Surrogate-model predictions

monoclinic HfO2, 1NN complex of Te on the O sublattice with interstitial Li | surrogate HSE06 (remark: shallow levels aren't counted) | depth of the +1/-1 level below the CBM 0.52 eV
3C-SiC, Cl on Si's site next to interstitial Cu | ML-predicted HSE06 (remark: shallow levels aren't counted) | E_C − ε(+4/+2) 2.13 eV
sinoite (Si2N2O), substitutional O on the N site immediately neighbouring substitutional Ga on the Si site | ML-predicted HSE06 (remark: shallow levels aren't counted) | 0/-2 thermodynamic level below the CBM 1.21 eV
Hf0.5Zr0.5O2 in hafnia's polar orthorhombic form, with Hf and Zr in alternate (001) planes, Al on the Zr sublattice directly beside Cu occupying one Hf site | surrogate HSE06 (remark: shallow levels aren't counted) | -3/-4 thermodynamic level below the CBM 2.52 eV
InGaZnO4 (P2/m), As on Ga's site next to a vacancy of In, an ordered alloy | ML-HSE06 (remark: shallow levels aren't counted) | ε(+2/0) measured down from the conduction band edge 2.28 eV
β-Si3N4, titanium replacing a silicon atom beside tin substituting for silicon | ML-predicted HSE06 (remark: shallow levels aren't counted) | CBM-referenced depth of ε(-1/-2) 1.27 eV
bixbyite Y2O3, Ga_Y substitution paired with strontium substituting for yttrium | ML-estimated HSE06 (remark: shallow levels aren't counted) | depth of the +1/0 level below the CBM 4.96 eV
rhombohedral LaAlO3, substitutional Ge on the Al sublattice paired with In in place of one La atom | surrogate HSE06 (remark: shallow levels aren't counted) | distance of the 0/-1 level below the conduction band 0.12 eV